Machine-learning estimates, not calculations

crystal  theory  remark  result
R-3m PtCoO2(0001) on Cmcm NiB(010)  estimated r2SCAN+rVV10  -  separation work 4.8 J/m2
Fm-3m Al(110) on P-42m AgIn5Se8(001)  estimated r2SCAN+rVV10  this method failed a lab check: work of separation  separation work 0.7 J/m2
I4/mmm SrGa4(103)/Fm-3m titanium carbide (100) junction  estimated r2SCAN+rVV10  -  separation work 1.6 J/m2
P6/mmm NbAu2(11-20)/I-42m Cu2ZnSiTe4(001) junction  estimated r2SCAN+rVV10  this method failed a lab check: work of separation  separation work 1.6 J/m2
Fm-3m Cu(110) on Pm-3m Sr3SnO(110)  estimated r2SCAN+rVV10  -  separation work 1.4 J/m2
P-6m2 MoC(11-20) on C2/m TaTe2(20-1)  estimated r2SCAN+rVV10  -  separation work 1.2 J/m2
I4/mcm pentaniobium trisilicide (110)/C2/m SrBi2O4(100) junction  estimated r2SCAN+rVV10  this method failed a lab check: work of separation  separation work 1.6 J/m2
R-3c nickel carbide (10-14)/R-3 calcium stannate (10-14) junction  estimated r2SCAN+rVV10  this method failed a lab check: work of separation  separation work 1.9 J/m2
Pm-3n Nb3Au(111)/I41/amd gadolinium vanadate (100) junction  estimated r2SCAN+rVV10  this method failed a lab check: work of separation  separation work 2.3 J/m2
Fm-3m silver(100)/Pm-3m YbIn(111) junction  estimated r2SCAN+rVV10  -  separation work 2 J/m2
Pnnm osmium diphosphide (101)/P4/nmm calcium hydride bromide (001) junction  estimated r2SCAN+rVV10  -  separation work 0.2 J/m2
Fm-3m RbF(100) on P4/nmm LaCuOSe(101)  estimated r2SCAN+rVV10  -  separation work 0.7 J/m2
P4/mmm SrNb4O6(001) on Im-3m Li(110)  estimated r2SCAN+rVV10  -  separation work 1.5 J/m2
Pm-3m TlBr(110) on Pnma LaGaO3(100)  estimated r2SCAN+rVV10  -  separation work 0.7 J/m2
Pm-3m MgPd(110)/P63/mmc gallium(II) sulfide (0001) junction  estimated r2SCAN+rVV10  this method failed a lab check: work of separation  separation work 0.6 J/m2
C2/m Ni3Sn4(001)/P4/nmm lanthanum oxyfluoride (100) junction  estimated r2SCAN+rVV10  this method failed a lab check: work of separation  separation work 0.8 J/m2
Pm-3m LuMg(110)/I4/mcm ditungsten boride (211) junction  estimated r2SCAN+rVV10  -  separation work 3.7 J/m2
Immm LiC(011) on Fm-3m LiBr(110)  estimated r2SCAN+rVV10  -  separation work 0.4 J/m2
Fm-3m copper(110)/P-3m1 Rb2PtC2(10-10) junction  estimated r2SCAN+rVV10  this method failed a lab check: work of separation  separation work 0.5 J/m2
Fd-3m LaRh2(111)/P3221 silica(10-10) junction  estimated r2SCAN+rVV10  this method failed a lab check: work of separation  separation work 3 J/m2
I41/amd tin(100)/Cmcm sodium tetrafluoroaluminate (010) junction  estimated r2SCAN+rVV10  this method failed a lab check: work of separation  separation work 0.2 J/m2
strontium fluoride (111) with a potassium(110) overlayer  estimated r2SCAN+rVV10  this method failed a lab check: a work of adhesion's change between two substrates  ideal work of separation (W_sep) 0.3 J/m2
Fm-3m scandium monosulfide (100)/P6/mmm ThNi2(10-11) junction  estimated r2SCAN+rVV10  -  separation work 1.4 J/m2
Pnma dinickel silicide (100)/P6/mmm LaZn5(0001) junction  estimated r2SCAN+rVV10  -  separation work 3.3 J/m2
P42/mnm iridium oxide (101)/P21/c Ba3As14(011) junction  estimated r2SCAN+rVV10  this method failed a lab check: work of separation  separation work 0.8 J/m2
R-3c gallium oxide (01-12)/C2/c lutetium niobate (010) junction  estimated r2SCAN+rVV10  -  separation work 1.9 J/m2
Fm-3m KCl(110) on I4/mmm Ba3In2O6(001)  estimated r2SCAN+rVV10  -  separation work 0.4 J/m2
Fm-3m beryllium carbide (111)/R-3m strontium nitride iodide (0001) junction  estimated r2SCAN+rVV10  -  separation work 0.2 J/m2
Pm-3m LaPb3(110)/Pm-3m LaPd3(100) junction  estimated r2SCAN+rVV10  -  separation work 2.5 J/m2
Fm-3m lanthanum bismuthide (100)/Fm-3m barium selenide (100) junction  estimated r2SCAN+rVV10  this method failed a lab check: work of separation  separation work 1 J/m2
R-3m lithium cobalt oxide (10-14)/Pbca zinc monoantimonide (100) junction  estimated r2SCAN+rVV10  -  separation work 0.6 J/m2
C2 Ni5Ge3(110)/Pm-3m Sc3InN(100) junction  estimated r2SCAN+rVV10  -  separation work 3.1 J/m2